## Zr₇C₆Bi₂ (101̄3) in P3̄m1
ML-r²SCAN results
work function: 3.69 eV

## AgIn₈Al₇O₂₄ in P6̄m2, temperature: 300 K
ML-r²SCAN results
isotopically pure lattice thermal conductivity: 8.5 W/(m K)

## Sr₂GaTaO₆ in P4/mcc
ML-r²SCAN results
mean linear thermal expansion at 300 K: 9.0 ppm/K

## largely disordered LaRe on amorphous ZrO2
ML-r²SCAN results
remark: a learned potential made the glass; this method failed a lab check
effective work function: 3.46 eV

## BiOBr monolayer supported on NbC(100)
ML-r²SCAN+rVV10 with HSE06 band edges results
remark: this method failed a lab check
electron barrier: -0.55 eV

## MgRuH in Pnma
ML-r²SCAN results
estimated band gap: 0.00 eV

## Sr₅MgCu₄ in C2/m
ML-r²SCAN results
formation energy: -0.02 eV/atom

## GdMn₃Ga₄O₁₂ in Im3̄
ML-r²SCAN+U results
remark: without LO-TO splitting
highest zone-center phonon: 693 cm-1

## C₁₁H₁₁NO₃ in P1̄
ML-r²SCAN results
electronic permittivity by r2SCAN: 2.99

## amorphous Ti₇₅Se₁₃In₁₂
ML-r²SCAN+rVV10 results
remark: a learned potential made the glass
formation energy: -0.31 eV/atom

## K4MgZn4In2P3I11 in P-1
ML-r²SCAN results
electronic permittivity by r2SCAN: 4.41

## amorphous Te₅₃Pb₂₉Se₁₈
ML-r²SCAN+rVV10 results
remark: a learned potential made the glass
formation energy: -0.15 eV/atom

## Zr2Co2AgZn5 in P4/mbm
ML-r²SCAN results
formation energy: -0.18 eV/atom

## amorphous As16Pb3Te73Se8
ML-r²SCAN results
remark: a learned potential made the glass
static dielectric constant: 32.9

## AgMg(110) on MoN(10−10) (δ-MoN structure)
ML-r²SCAN+rVV10 results
remark: this method failed a lab check
work of separation: 1.82 J/m²

## amorphous H₁₈Si₈₂ (ρ = 2.223 g/cm³)
ML-r²SCAN+rVV10 results
remark: a learned potential made the glass
Young's modulus: 98 GPa

## amorphous Ta₂O₅–TiO₂–Nb₂O₅ (46.5 mol% Ta₂O₅, 42.5 mol% TiO₂, 11 mol% Nb₂O₅)
ML-r²SCAN results
remark: a learned potential made the glass
static dielectric constant: 22.0

## ordered Ga₀.₇₅Al₀.₂₅Sb in I4̄2m, Al-on-Ga antisite defect, in the growth environment that most promotes this defect
ML-r²SCAN+rVV10 with HSE06 band edges results
remark: further charges may be stable
formation energy with Fermi level in mid gap: 0.02 eV

## Sr₂MnTiO₆ in P4/mmm
ML-r²SCAN+U results
hole mass: 1.65 m_e

## amorphous Se₇₉As₁₀Ga₆Ti₅
an ML model of a learned potential results
density: 4.23 g/cm³

## MnZn₃AgAu₃ in I4/mmm
ML-r²SCAN results
estimated band gap: 0.00 eV

## amorphous Fe₇₄Cr₁₄B₁₂
ML-r²SCAN results
remark: a learned potential made the glass
formation energy: 0.16 eV/atom

## orthorhombic perovskite-structured YAlO₃(010) covered by Pt(001)
ML-r²SCAN+rVV10 results
remark: this method failed a lab check
work of separation: 2.03 J/m²

## Nb5VMo4 in P4/mmm
ML-r²SCAN results
plasma frequency: 5.51 eV